At the ML-r2SCAN+rVV10 level, Se<sub>0.44</sub>Ga<sub>0.27</sub>Te<sub>0.19</sub>S<sub>0.1</sub> glass (remark: a learned potential made the glass) shows a ΔE<sub>form</sub> of -0.38 eV/atom.
According to ML-r2SCAN+rVV10, amorphous Ge17As8Se48Te27 (remark: a learned potential made the glass) has a ΔE<sub>form</sub> of -0.06 eV/atom.
At the ML-r2SCAN+rVV10 level, Te<sub>0.53</sub>Al<sub>0.23</sub>Zn<sub>0.18</sub>S<sub>0.06</sub> glass (remark: a learned potential made the glass) shows a ΔE<sub>form</sub> of -0.45 eV/atom.
According to ML-r2SCAN+rVV10, Si<sub>0.84</sub>Mo<sub>0.16</sub> glass (mass density 2.897 g cm⁻³) (remark: a learned potential made the glass) has a ΔE<sub>form</sub> of 0.20 eV/atom.
At the ML-r2SCAN+rVV10 level, Ge<sub>0.36</sub>Si<sub>0.34</sub>Te<sub>0.3</sub> glass (remark: a learned potential made the glass) shows a ΔE<sub>form</sub> of 0.13 eV/atom.
At the ML-r2SCAN+rVV10 level, amorphous Ge48Se29Te23 (remark: a learned potential made the glass) shows a ΔE<sub>form</sub> of -0.04 eV/atom.
According to ML-r2SCAN+rVV10, Si<sub>0.49</sub>Al<sub>0.41</sub>Zr<sub>0.1</sub>O<sub>1.79</sub> glass (remark: a learned potential made the glass) has a ΔE<sub>form</sub> of -3.09 eV/atom.
According to ML-r2SCAN+rVV10, Se<sub>0.55</sub>Sb<sub>0.32</sub>As<sub>0.13</sub> glass (remark: a learned potential made the glass) has a ΔE<sub>form</sub> of -0.12 eV/atom.